Neural-network predictions for known or invented materials.

## KMnIF4 (P2_1/c, monoclinic)
ML-DFT-r2SCAN results
hole mass: 2.15 m_e

## glassy silicon barium oxynitride (Si0.56Ba0.44O1.446N0.076)
ML-r2SCAN+rVV10 results
remark: a learned potential made the glass
formation energy: -3.08 eV/atom